Values estimated by a neural network for real and hypothetical materials (not first-principles results)

When Na0.5Ag0.5NbO3/NaSbO3 on SrTiO3(001) is calculated with an ML model of a dielectric-dependent hybrid+SOC (remark: this method failed a lab check), the electron barrier from the first layer into the second is -0.62 eV.

When the β-(In$_x$Ga$_{1-x}$)$_2$O$_3$ (x = 0.125)–β-(Al$_x$Ga$_{1-x}$)$_2$O$_3$ (x = 0.75) heterointerface (substrate: β-Al$_{0.5}$In$_{0.25}$Ga$_{1.25}$O$_3$(010)) is calculated with an ML model of a dielectric-dependent hybrid+SOC (remark: this method failed a lab check), the electron barrier from the first layer into the second is 1.66 eV.

We ran an ML model of a dielectric-dependent hybrid+SOC on β-Al0.75In0.5Ga0.75O3/β-Al1.25In0.25Ga0.5O3 on β-Ga2O3(010) (remark: this method failed a lab check) and found that its electron barrier from the first layer into the second is 0.80 eV.

When the β-Al$_{1.25}$In$_{0.5}$Ga$_{0.25}$O$_3$–β-(Al$_x$Ga$_{1-x}$)$_2$O$_3$ (x = 0.375) heterointerface (substrate: β-Al$_{0.5}$In$_{0.25}$Ga$_{1.25}$O$_3$($\bar{2}$01)) is calculated with an ML model of a dielectric-dependent hybrid+SOC (remark: this method failed a lab check), the electron barrier from the first layer into the second is -0.11 eV.

We ran an ML model of a dielectric-dependent hybrid+SOC on CaTi0.5Ge0.5O3/KTaO3 on BiScO3(001) (remark: this method failed a lab check) and found that its electron barrier from the first layer into the second is -0.75 eV.

We ran an ML model of a dielectric-dependent hybrid+SOC on the Y$_x$Bi$_{1-x}$ScO$_3$ (x = 0.5)–BaHf$_x$Ti$_{1-x}$O$_3$ (x = 0.25) heterointerface (substrate: Ba$_{0.5}$Sr$_{0.5}$TiO$_3$(001)) (remark: this method failed a lab check) and found that its electron barrier from the first layer into the second is -1.72 eV.

When β-Ga2O3/β-Al1.25In0.5Ga0.25O3 on β-Al1.5Ga0.5O3(010) is calculated with an ML model of a dielectric-dependent hybrid+SOC (remark: this method failed a lab check), the electron barrier from the first layer into the second is 0.31 eV.

We ran an ML model of a dielectric-dependent hybrid+SOC on the BaSn$_x$Ti$_{1-x}$O$_3$ (x = 0.25)–YScO$_3$ heterointerface (substrate: La$_{0.5}$Y$_{0.5}$ScO$_3$(001)) (remark: this method failed a lab check) and found that its electron barrier from the first layer into the second is 3.10 eV.